Machine-learning estimates, not calculations

compound & theory & remark & work of separation [J/m²] \\
\hline
CuZn(110) on V-ended SrVO3(001) (cubic perovskite structure) & surrogate r²SCAN+rVV10 & this method has passed no lab check, and failed one on pairs that react & 1.12 \\